{"formula": "cubic Co₂TiSn", "sg": "Fm3̄m", "xc": "ML-r²SCAN", "remark": "without LO-TO splitting", "highest optical phonon frequency at Γ [cm-1]": 237}